Approximate values: calculated results with some random noise added.

In the case of the arsenic dopant replacing silicon at site 3 of plane 1, next to 1 Ti, 1 Ge and 2 Si atoms, at the interface between Si0.5Ge0.5 and amorphous Ti0.50(Si,Ge)0.50 (sample 1), the E_seg relative to the bulk from approximate r2SCAN (VASP, relaxed) is about -0.9 eV.
The table lists the approximate HSE06 metastable transition level ε(7+/6+) measured from the VBM for a S-for-O substitution complexed with a Sc-for-Hf substitution in monoclinic hafnia (No. 14) (remark: the host may rearrange around S_O–Sc_Hf(+7); S_O–Sc_Hf(+7) may not be converged; a level of S_O–Sc_Hf may be missing) as 1.86 eV.
Question: For a film of cubic BaS(100) on tetragonal Bi2OS2(001), what is the valence band lineup (film measured from the substrate) in approximate r2SCAN+rVV10 with HSE06 band edges? Answer: about -0.19 eV.
The short answer is that the approximate r2SCAN+rVV10 unrelaxed interfacial cleavage energy for ML α-In2Se3 (tetrahedral In down)/Mo(110) (remark: the sheet didn't stay whole) is 5.42 J/m2.
Entry for a C-for-Si substitution complexed with an O self-interstitial in quartz (silicon dioxide) (No. 154) (remark: the host may rearrange around C_Si–O_i(+2)): approximate PBE0 binding energy Eb (positive means attraction) for (C_Si–O_i)^2+ from C_Si^1+ + O_i^1+ = 1.57 eV.
Within the approximate HSE06 approximation, the binding energy Eb (positive means attraction) for neutral defects for Y on Hf's site next to Zr on Hf's site in monoclinic HfO2 (P21/c) takes the value 1.0 eV.
For the metastable transition level ε(0/1−) measured from the VBM for a Mg-for-Hf substitution complexed with Li at an interstitial site in baddeleyite-type hafnia, the approximate r²SCAN value is 0.8 eV.
If you need the hole injection barrier for HfPd3 on AlN(000-1) (remark: this method failed its lab check), approximate r2SCAN with HSE06 band edges gives about 2.8 eV.
In this work, the valence band lineup (first layer measured from the second layer) for In0.875Ga0.125As0.375P0.625/In0.5625Al0.4375As on InP(001) at the approximate HSE06+SOC level is about -0.16 eV.
For Cl as an interstitial at the interface of In0.5Al0.5As on In0.5Ga0.5As(001) (1.44×10¹⁴ per cm²), the approximate r²SCAN dopant energy at the interface relative to that in bulk In0.5Al0.5As is about -0.06 eV.
System: a vacancy on the Y sublattice complexed with H at an interstitial site in bixbyite yttria; functional: approximate HSE06; transition level ε(2−/4−) measured down from the CBM: about 0.5 eV.
With exchange and correlation described by approximate HSE06, the dopant energy at the interface relative to that in bulk GaAs for H as an interstitial at the interface of Al0.5Ga0.5As on GaAs(001) (1.56×10¹⁴ per cm²) is about -0.03 eV.
The predicted metastable transition level ε(3−/4−) measured down from the CBM for a F-for-O substitution complexed with a P-for-Si substitution in hafnium orthosilicate (No. 141), using approximate HSE06, is 1.9 eV.
In the approximate r²SCAN description of a C-for-O substitution complexed with a Fe-for-Ga substitution in beta-gallium(III) oxide (remark: the host may rearrange around C_O–Fe_Ga(+5); C_O–Fe_Ga(+5) may not be converged), the transition level ε(5+/3+) measured from the VBM is 0.8 eV.
